Estimates, from a fitted model

Columns: ML-estimated highest phonon frequency [cm^-1]; ML-estimated bulk modulus [GPa]
ErCo3B4O12, 1362, 180
KTa3W2O12, 933, 160
NaCs3Ru2O6, 729, 44
Na2Mn3CoO8 (sodium manganese cobalt oxide), 661, 90
Mn2Cs2S3O12, 1240, 35
C7H6Br3N, 3348, 10
NiNaVO4 (nickel sodium vanadium oxide), 879, 80
SrNi5, 292, 120